Surrogate-model predictions

P-3m1 SiTe2(0001) on Fm-3m LaTe(100) | ML-predicted r2SCAN+rVV10 | work of separation W_sep: 1.5 J m-2